Surrogate-model predictions

Zn (0001)/C-terminated Ti3AlC (111)
functional: ML-predicted r2SCAN+rVV10
remark: this method has passed no lab check, and failed one on pairs that react
separation work: 2.16 J/m2

rhombohedral Bi2Se3 (0001) covered by orthorhombic TiSi (001)
functional: ML-predicted r2SCAN+rVV10
remark: this method failed a lab check: work of separation
ideal work of separation (W_sep): 0.85 J/m2